Surrogate-model predictions

Within ML-estimated r²SCAN+rVV10, a film of Pm-3n Nb3Sn (100) on Fm-3m NdSe (100) is found to have a work of separation of 1.82 J/m².

Within ML-estimated r²SCAN+rVV10, a film of P2_1/c Pd7Se2 (001) on R-3m Bi2Te3 (0001) (remark: this method failed a lab check: work of separation) is found to have a work of separation of 1.02 J/m².

Within ML-estimated r²SCAN+rVV10, a film of Fm-3m Pd (100) on R-3m KLaS2 (10-14) (remark: this method failed a lab check: work of separation) is found to have a work of separation of 1.51 J/m².

Within ML-estimated r²SCAN+rVV10, a film of F-43m ScPtSb (110) on F-43m BP (110) is found to have a work of separation of 1.89 J/m².

the Sn (100)/NiSi (011) interface was studied in ML-estimated r²SCAN+rVV10 (remark: this method has passed no lab check, and failed one on pairs that react), where its work of separation equals 1.79 J/m².

Within ML-estimated r²SCAN+rVV10, a film of Pa-3 PdAs2 (110) on Cmcm YGe (010) is found to have a work of separation of 2.17 J/m².

Within ML-estimated r²SCAN+rVV10, a film of Pm-3m HoRh (110) on P4/nmm BiOF (001) (remark: this method failed a lab check: work of separation) is found to have a work of separation of 1.56 J/m².

a film of I4_1/amd YSi2 (001) on Fd-3m ZrW2 (111) was studied in ML-estimated r²SCAN+rVV10, where its work of separation equals 4.41 J/m².

Within ML-estimated r²SCAN+rVV10, a film of Cmcm NiB (010) on Pnnm OsSb2 (101) (remark: this method failed a lab check: work of separation) is found to have a work of separation of 2.34 J/m².

Within ML-estimated r²SCAN+rVV10, Pm-3m YMg(110) on Pm-3m ZrIr3(100) is found to have a work of separation of 4.5 J/m².

Within ML-estimated r²SCAN+rVV10, a film of Fd-3m MgAl2O4 (100) on I4/mmm Ba2SnO4 (001) is found to have a work of separation of 1.38 J/m².

Within ML-estimated r²SCAN+rVV10, R-3c AlF3(11-20) on P4mm BaTiO3(100) is found to have a work of separation of 0.82 J/m².

a film of Pm-3m FeNi3 (100) on P3_121 GeO2 (10-11) was studied in ML-estimated r²SCAN+rVV10 (remark: this method failed a lab check: work of separation), where its work of separation equals 2.22 J/m².

Within ML-estimated r²SCAN+rVV10, P6/mmm ThNi2(10-10) on F-43m AlP(110) (remark: this method failed a lab check: work of separation) is found to have a work of separation of 3.04 J/m².

Within ML-estimated r²SCAN+rVV10, P6/mmm NdGa2(10-11) on P4/mmm NbIr(110) is found to have a work of separation of 3.67 J/m².

Within ML-estimated r²SCAN+rVV10, a film of F-43m ZnSe (111)A on P6_3/mmc GaSe (0001) is found to have a work of separation of 0.23 J/m².